Calculated results with some random noise added

diamond-cubic C in Fd-3m, Si interstitial migration, q = 0, unpaired electrons: 2
functional: approximate HSE06 hybrid DFT
remark: If the spin changes on the way, to 0 unpaired electrons, the barrier in r2SCAN could be as low as 4.75 eV; If the spin changes on the way, to 0 unpaired electrons, the barrier in HSE06 could be as low as 4.83 eV, or lower if opposite spins part
energy barrier for three-dimensional migration: 6.31 eV